Rough figures, taken from calculations and perturbed at random

According to approximate HSE06, interstitial Si diffusion in GaSb [F-43m] (zinc-blende, charge 0) has a migration enthalpy (in all three dimensions) of 0.64 eV.
According to approximate r2SCAN, the Hf_Ti–V_Ti complex in charge state -4 in rutile TiO2 has a kinetic barrier to long-range diffusion (along [0 0 1]) of 1.57 eV.
At the approximate r2SCAN level, vacancy-mediated Ti_Be (V_Be partner) carrying total charge 0 in BeO [P63mc] (wurtzite) shows a hopping barrier for long-range diffusion (within the (0 0 1) plane) of 2.41 eV.
At the approximate r2SCAN level, the Li interstitial in the +1 charge state in InP (zinc-blende) shows a long-range migration barrier (in all three dimensions) of 0.46 eV.